Approximate values: calculated results with some random noise added.

In this work, the solute–vacancy pair binding energy (negative = repulsive) for Al migration by the vacancy mechanism in Ta (Im-3m, bcc, on Ta's site, paired with a vacancy of Ta) at the approximate r2SCAN level is 0.34 eV.
Approximate r²SCAN (VASP, relaxed) electron Schottky barrier shift ΔφBn for the Sn_Si defect at film site 11 of Si/a-Ti₀.₅₀Si₀.₅₀ interface sample 7 (coordination environment: 7 Ti, 2 Si): about -0.08 eV.
The approximate HSE06 number for the (2-/0) thermodynamic transition level above the valence band edge of a vacancy on the In sublattice neighboring a Be-on-Ga substitution (V_In–Be_Ga) in CuAu-I ordered InGaAs₂ (ordered mixed crystal) (remark: Be_Ga–v_In(0) can rearrange into a lower defect; the host may rearrange around Be_Ga–v_In(0); Be_Ga–v_In can rearrange into a lower defect) is about 0.61 eV.
Based on approximate HSE06, the (1-/1+) thermodynamic transition level above the valence band edge for H at an interstitial site neighboring antisite Si on the Hf sublattice (Hᵢ–Si_Hf) in zircon-type HfSiO₄ is estimated at about 3.6 eV.
The approximate r2SCAN result for the dopant energy on the In sublattice deep inside In₀.₅Al₀.₅As, relative to the primary interface site of zinc substituted for aluminum or indium at the interface between In₀.₅Al₀.₅As and the InP(001) substrate (1.43×10¹⁴/cm²) is 0.09 eV.
The entry for O in an interfacial interstitial site of the Si₀.₅Ge₀.₅/Si(110) heterostructure (0.6×10¹⁴/cm²) (remark: the alloy is an ordered stand-in) records the approximate r2SCAN interfacial segregation energy (Si bulk reference) as -0.2 eV.
For O in place of As at the interface of Al0.25Ga0.75As on GaAs(001) (1.56×10¹⁴ per cm²), the segregation energy from bulk Al₀.₂₅Ga₀.₇₅As at the approximate HSE06 level of theory is -0.03 eV.
